Compound; Theory; Remark; Shift in threshold voltage [V]
amorphous SiO2/HfO2 with an oxide layer of 75% Nb and 25% Lu; ML-DFT-r2SCAN; "a learned potential made the glass; this method failed a lab check; the HfO2 is largely crystalline"; -0.095
amorphous SiO2–HfO2 dielectric stack incorporating a layer of Al–Sc–O with cation fractions of 75% Al and 25% Sc; ML-DFT-r2SCAN; "a learned potential made the glass; this method failed a lab check; the HfO2 is largely crystalline"; 0.070